{"compound": "amorphous Sr-doped GeO2 (3 cation % Sr)", "method": "an ML model of a learned potential", "density [g/cm3]": 3.21}
{"compound": "amorphous Ga46Sc32Y17Ti5 oxide", "method": "an ML model of a learned potential", "density [g/cm3]": 4.35}
{"compound": "amorphous gallium-silicon-tellurium (7 at.% Ga, 15 at.% Si and 78 at.% Te)", "method": "an ML model of a learned potential", "density [g/cm3]": 4.98}
{"compound": "amorphous As23Ge20B13S44", "method": "an ML model of a learned potential", "density [g/cm3]": 3.17}
{"compound": "amorphous germanium-tellurium (24 at.% Ge and 76 at.% Te)", "method": "an ML model of a learned potential", "density [g/cm3]": 5.34}
{"compound": "a-Si-Y-O (cation ratio Si:Y = 67:33)", "method": "an ML model of a learned potential", "density [g/cm3]": 3.21}
{"compound": "amorphous Sc65Sb35 oxynitride with 34% N", "method": "an ML model of a learned potential", "density [g/cm3]": 4.54}
{"compound": "a-Ge30.6Sc4.4Mg1.8O49.9N13.3", "method": "an ML model of a learned potential", "density [g/cm3]": 3.77}
{"compound": "amorphous Mg-doped SiO2 (12 cation % Mg)", "method": "an ML model of a learned potential", "density [g/cm3]": 2.24}
{"compound": "a-Si22.8Sc15.2O49N13", "method": "an ML model of a learned potential", "density [g/cm3]": 2.99}
{"compound": "amorphous As43Sb13Ge4Te35Se5", "method": "an ML model of a learned potential", "density [g/cm3]": 5.32}
{"compound": "a-Mg-Si-Sc-O (cation ratio Mg:Si:Sc = 47:28:25)", "method": "an ML model of a learned potential", "density [g/cm3]": 3.07}
{"compound": "amorphous germanium-arsenic-antimony-selenium-sulfur (18 at.% Ge, 4 at.% As, 3 at.% Sb, 11 at.% Se and 64 at.% S)", "method": "an ML model of a learned potential", "density [g/cm3]": 2.73}
{"compound": "amorphous germanium-phosphorus-selenium (35 at.% Ge, 8 at.% P and 57 at.% Se)", "method": "an ML model of a learned potential", "density [g/cm3]": 4.25}
{"compound": "amorphous gallium-silicon-tellurium-selenium (17 at.% Ga, 11 at.% Si, 59 at.% Te and 13 at.% Se)", "method": "an ML model of a learned potential", "density [g/cm3]": 4.83}
{"compound": "a-Si22.9Al14O55.5N7.6", "method": "an ML model of a learned potential", "density [g/cm3]": 2.53}
{"compound": "amorphous chromium-tellurium-sulfur (30 at.% Cr, 37 at.% Te and 33 at.% S)", "method": "an ML model of a learned potential", "density [g/cm3]": 4.41}
{"compound": "amorphous La46Ta31Si23 oxide", "method": "an ML model of a learned potential", "density [g/cm3]": 6.01}
{"compound": "a-Si28.4La6.2Ti1.8O51.5N12.1", "method": "an ML model of a learned potential", "density [g/cm3]": 3.22}
{"compound": "a-Si32.1Sc2.9Al1.8O46.7N16.4", "method": "an ML model of a learned potential", "density [g/cm3]": 2.59}
{"compound": "amorphous As71Y20Al9 oxide", "method": "an ML model of a learned potential", "density [g/cm3]": 3.86}
{"compound": "a-Si27.9Y7.5Al2.3O46.1N16.2", "method": "an ML model of a learned potential", "density [g/cm3]": 3.13}
{"compound": "amorphous germanium-arsenic-tellurium-selenium (8 at.% Ge, 38 at.% As, 9 at.% Te and 45 at.% Se)", "method": "an ML model of a learned potential", "density [g/cm3]": 4.36}
{"compound": "amorphous germanium-antimony-tellurium-selenium (26 at.% Ge, 25 at.% Sb, 26 at.% Te and 23 at.% Se)", "method": "an ML model of a learned potential", "density [g/cm3]": 5.39}